Machine-learning estimates for real and hypothetical materials (not simulated directly):

ML-r²SCAN gives the O-terminated diamond (001)/Ti$_{2}$Ga interface a specific interface energy γ$_{i}$ of -5.18 J m-2.
ML-r2SCAN+rVV10 gives amorphous Sc$_{30}$Te$_{70}$ (at.%) (remark: a learned potential made the glass) a formation energy of -0.70 eV atom⁻¹.